ML-r²SCAN+rVV10 and r²SCAN gives Ga₄Sb₃P (Cmc2₁) a maximum thickness-shear-mode (TSM) coupling coefficient k² of 0.8 %.